Estimates for ideal, clean interfaces

compound  theory  remark  work of separation [J/m²]
Pm-3m RuAl(100) on Pmmn Cu3Al(021)  ML-r2SCAN+rVV10  -  4.2
P63/mcm Nb5N6(0001) on P4/mmm PdHg(110)  ML-r2SCAN+rVV10  -  2.4
Pmmn RuB2(001) on Pbca ZnAs(100)  ML-r2SCAN+rVV10  this method failed a lab check: work of separation  2.4
thorium monophosphide (100) on top of Zr5Ge3(10-10)  ML-r2SCAN+rVV10  -  2.6
LuPd(100) on top of MgPd(110)  ML-r2SCAN+rVV10  -  2.6
Fd-3m SrPd2(100) on I41/amd Mg2NF(001)  ML-r2SCAN+rVV10  this method failed a lab check: work of separation  1.2
Y(0001) on ZrSiO4(101) (zircon structure)  ML-r2SCAN+rVV10  this method failed a lab check: a work of adhesion's change between two substrates  2.2
I4/mcm Ni2B(211) on Fd-3m MgCu2(110)  ML-r2SCAN+rVV10  -  3.5
trititanium aluminide (20-21) on top of silver(100)  ML-r2SCAN+rVV10  -  2.9
P6322 BaAl2O4(0001) on F-43m GaSb(100)  ML-r2SCAN+rVV10  -  0.8
tantalum phosphide (001) on top of Ti2AlC(0001)  ML-r2SCAN+rVV10  -  4.5
YZn(100) on top of copper indium telluride (110)  ML-r2SCAN+rVV10  this method failed a lab check: work of separation  2.1
tantalum diboride (0001) on top of MgAu(111)  ML-r2SCAN+rVV10  -  3
barium aluminate (0001) on top of beryllium silicon nitride (010)  ML-r2SCAN+rVV10  -  2.9
cubic cadmium sulfide (110) on top of YAG(110)  ML-r2SCAN+rVV10  -  1.3
BaMg2Bi2(0001) on top of antimony telluride (0001)  ML-r2SCAN+rVV10  -  0.4
NaErS2(10-14) on top of tetragonal hafnium oxide (001)  ML-r2SCAN+rVV10  -  0.8
sodium(100) on top of barium calcium tungstate (110)  ML-r2SCAN+rVV10  this method failed a lab check: work of separation  1
Bi(0001) on TaSi2(0001) (C40 structure)  ML-r2SCAN+rVV10  this method has passed no lab check, and failed one on pairs that react  1.2
Nb3Pt(110) on top of chromium aluminum carbide (0001)  ML-r2SCAN+rVV10  -  4.8
PdCu3(100) on top of NaErS2(10-14)  ML-r2SCAN+rVV10  this method failed a lab check: work of separation  1.3
Ca2PI(0001) on top of Sr2SnS4(100)  ML-r2SCAN+rVV10  -  0.2
Pd2Ge(10-10) on top of Ir4Si5(10-1)  ML-r2SCAN+rVV10  -  3.3
SrMg(100) on top of CaNb2O4(100)  ML-r2SCAN+rVV10  this method failed a lab check: work of separation  1.2
Ba(110) on ZnGa2O4(001) (spinel structure)  ML-r2SCAN+rVV10  this method failed a lab check: a work of adhesion's change between two substrates  1.7
Pd2B(010) on top of dicobalt silicide (100)  ML-r2SCAN+rVV10  -  4.2
sodium tetrafluoroaluminate (010) on top of strontium oxide (100)  ML-r2SCAN+rVV10  -  0.6
LaCu2(0001) on top of cesium tellurium chloride (111)  ML-r2SCAN+rVV10  this method failed a lab check: work of separation  2.2
PaIr3(110) on top of hexagonal cobalt(10-10)  ML-r2SCAN+rVV10  -  4.6
diiron boride (001) on top of tungsten diphosphide (010)  ML-r2SCAN+rVV10  -  2.9
titanium disilicide (010) [Cmcm] on top of copper niobium selenide (100)  ML-r2SCAN+rVV10  this method failed a lab check: work of separation  1.5
Imma BaAg2(011) on Fm-3m ZrN(100)  ML-r2SCAN+rVV10  -  1